# Properties predicted by machine learning for known or invented materials

SnBr2 (space group R-3m), at 300 K | ML-r2SCAN+rVV10 | heat-capacity-weighted anharmonic phonon linewidth as a percentage of frequency 7.63